Machine-learning estimates, not calculations

estimated r2SCAN+rVV10 run on Sb2Se3(100) on LaScO3(100) finished: work of interfacial separation = 0.59 J m⁻²
estimated r2SCAN+rVV10 run on Nb(100) on MoSe2(0001) (remark: this method failed a lab check: work of separation) finished: work of interfacial separation = 1.83 J m⁻²
estimated r2SCAN+rVV10 run on Mo(100) on PbSe(100) (remark: this method failed a lab check: work of separation) finished: work of interfacial separation = 2.62 J m⁻²
estimated r2SCAN+rVV10 run on NdTe(100) on PtGe2(010) finished: work of interfacial separation = 1.39 J m⁻²
estimated r2SCAN+rVV10 run on Pd2B(010) on Hf5Ge3(10-10) finished: work of interfacial separation = 4.05 J m⁻²
estimated r2SCAN+rVV10 run on NiSb(0001) on LaMg3(111) finished: work of interfacial separation = 3.06 J m⁻²
estimated r2SCAN+rVV10 run on TaTe2(20-1) on PtSn2(110) finished: work of interfacial separation = 0.55 J m⁻²
estimated r2SCAN+rVV10 run on NdGa2(10-11) on Mo2GaC(0001) finished: work of interfacial separation = 3.65 J m⁻²
estimated r2SCAN+rVV10 run on SrMoO4(112)/Nb(110) interface (remark: this method failed a lab check: a work of adhesion's change between two substrates) finished: work of separation (WoS) = 1.7 J m⁻²
estimated r2SCAN+rVV10 run on Ta4AlC3(0001) on ThRh3(111) finished: work of interfacial separation = 4.57 J m⁻²
estimated r2SCAN+rVV10 run on NbAu2(10-10) on YIr2(110) finished: work of interfacial separation = 4.9 J m⁻²
estimated r2SCAN+rVV10 run on I41/amd Sn(110) on Pnma SnSe(100) (remark: this method failed a lab check: work of separation) finished: work of interfacial separation = 0.46 J m⁻²
estimated r2SCAN+rVV10 run on YbPd(110) on Nb2B3(010) finished: work of interfacial separation = 2.61 J m⁻²
estimated r2SCAN+rVV10 run on Hf(0001) on LaZn(100) finished: work of interfacial separation = 2.94 J m⁻²
estimated r2SCAN+rVV10 run on Zr3Te(101) on Sr2In2O5(100) (remark: this method failed a lab check: work of separation) finished: work of interfacial separation = 4.69 J m⁻²
estimated r2SCAN+rVV10 run on TiSe(10-10) on BaS3(001) (remark: this method failed a lab check: work of separation) finished: work of interfacial separation = 1.66 J m⁻²
estimated r2SCAN+rVV10 run on I4/mmm Mn2Au(001) on I-42d ZnSnAs2(110) (remark: this method failed a lab check: work of separation) finished: work of interfacial separation = 2.13 J m⁻²
estimated r2SCAN+rVV10 run on Fm-3m Cs2SnCl6(110) on R-3m RbDyO2(10-14) finished: work of interfacial separation = 0.28 J m⁻²
estimated r2SCAN+rVV10 run on Nb3B2(110) on Ti3O(0001) finished: work of interfacial separation = 5.57 J m⁻²
estimated r2SCAN+rVV10 run on I41md TaAs(101) on Fm-3m Cs2PtCl6(111) (remark: this method failed a lab check: work of separation) finished: work of interfacial separation = 0.43 J m⁻²
estimated r2SCAN+rVV10 run on ScSi(010) on Au(110) finished: work of interfacial separation = 3.14 J m⁻²
estimated r2SCAN+rVV10 run on TaO2(101) on Pd(100) finished: work of interfacial separation = 2.98 J m⁻²
estimated r2SCAN+rVV10 run on P-3m1 CaCd2Sb2(0001) on R-3 MgPSe3(0001) finished: work of interfacial separation = 0.26 J m⁻²
estimated r2SCAN+rVV10 run on YMg(110) on AgAlTe2(110) (remark: this method failed a lab check: work of separation) finished: work of interfacial separation = 1.51 J m⁻²